IrIn4 in P4/mmm
functional: ML-r2SCAN meta-GGA
ρ·λ: 12.5 ×10⁻¹⁶ Ω m²

YCu2B2 in I4/mmm, #139
functional: ML-r2SCAN meta-GGA
ρ·λ: 10.5 ×10⁻¹⁶ Ω m²